barium indate (Pnma); ML-r2SCAN+U; energy of formation -2.4 eV per atom
calcium tellurite (P21/c); ML-r2SCAN+rVV10; hole mass 4 m_e
V2S14O17 (P1); ML-r2SCAN+rVV10; energy of formation -1.1 eV per atom
C13H9CoN5O5 (C2/c); ML-r2SCAN+rVV10; predicted band gap 1.5 eV
I-42m Zr3GeO8(001) on Fm-3m CoSi2(110); ML-r2SCAN+rVV10 (remark: this method failed a lab check); work of separation 1.7 J/m²
Sr2Ac6CdH12S6 (P-1), (01-1) surface, from the bulk band edges; ML-r²SCAN; ionization potential 5.0 eV
Pd4S (P-4); ML-HSE06; predicted band gap 0.0 eV
SrCuO2 (P3121), (02-21) surface; ML-r²SCAN; surface energy 0.9 J/m²
(100)-oriented La11Ga20SbO48 surface (F222); ML-r²SCAN; surface energy 1.2 J/m²
BaSnTe3 (barium tin telluride) (C2), (10-1) slab; ML-r2SCAN+rVV10; ionization potential 5.2 eV
RbSc2Br7 (P-1); ML-r2SCAN and r2SCAN+rVV10; electronic permittivity 3.5
FeCoNiIr (Pmmm), Fe and Ir on each other's sites, charge: 0; ML-r²SCAN; energy to exchange two nearby atoms 0.1 eV
silver indium sulfide (I-42d), Pm_{In} defect, in the growth that favours it most; ML-r2SCAN with HSE06 band edges (remark: further charges may be stable); formation energy with Fermi level in mid gap 1.1 eV
Mg8Ag2Sn3GeAu6 (P6/mmm); ML-r²SCAN; predicted band gap 0.0 eV
melt-quenched amorphous La0.63Al0.37O1.5; ML-r2SCAN+rVV10 (remark: a learned potential made the glass); Young's modulus 87 GPa
Sc-Cu-Ga compound ScCuGa2 (Cmmm), (131) slab; ML-BEEF-vdW, on RPBE's structures; adsorption energy of S by BEEF-vdW -2.1 eV
Pmmn Ag3Sn(100) on Pm-3m YPt3(111); ML-r2SCAN+rVV10 (remark: this method failed a lab check); work of separation 2.7 J/m²
Sr4Ca2O7 (strontium calcium oxide) (P21/c), (10-3) slab; ML-r2SCAN+rVV10; surface energy 0.9 J/m²
Ca7AgW8O32 (calcium silver tungsten oxide) (P-4); ML-r2SCAN+U (remark: without LO-TO splitting); top optical phonon 943 cm⁻¹
Sm3CdO (samarium cadmium oxide) (Imma); ML-r2SCAN+rVV10 (remark: without LO-TO splitting); top optical phonon 372 cm⁻¹
Ta4Nb2V3SnW6 (Pmmn); ML-r²SCAN (remark: without LO-TO splitting); top optical phonon 281 cm⁻¹
Ir(001) on CaF2(110) (fluorite structure); ML-r2SCAN+rVV10 with HSE06 band edges; electron barrier 4.9 eV
Zr-Pd-Ga compound ZrPdGa (Pnma); ML-PBEsol; bulk modulus 152 GPa
Re(0001) on BaO-ended BaSnO3(001) (cubic perovskite structure); ML-r2SCAN+rVV10 with HSE06 band edges; electron barrier -0.5 eV
Pd12O6BrCl11 (P21); ML-r2SCAN+U and HSE06; static permittivity 7
calcium chromate (P21/c), calcium vacancy hopping, ion charge: 2, path: the easiest; ML-HSE06 on a learned potential's paths; migration barrier 1.5 eV
Sr3US6 (strontium uranium sulfide) (R-3), at 300 K; ML-r²SCAN; isotopically pure lattice thermal conductivity 2.9 W/(m K)
Cu-Be-Al compound CuBe2Al4 (Cmcm); ML-r²SCAN; predicted band gap 0.0 eV
RbNaSiS3 (P-1); ML-r2SCAN+rVV10; energy of formation -1.3 eV per atom
copper containing dissolved tellurium at 700 kelvin; ML-r²SCAN; free energy of segregation to grain boundaries -0.9 eV
V3Si (Pm-3n), (111) surface; ML-r²SCAN; work function 4.0 eV
CaTi2O5 (calcium titanium oxide) (Pbam), Li_{Ca} defect; ML-DD-RSH-CAM (remark: further charges may be stable); transition level above valence band (0/-1) 1.9 eV